* CrGd2O5 (space group P2_1/c): ML-DFT (r2SCAN) E_f -3.17 eV per atom
* Ti2LiFrBr8 (space group C2/m): ML-r²SCAN+rVV10 E_f -1.59 eV per atom
* Sc3W4V (space group P4/mmm): ML-DFT (r2SCAN) E_f 0.10 eV per atom
* Ni2YGe (space group P6_3/mmc): ML-DFT (r2SCAN) E_f -0.60 eV per atom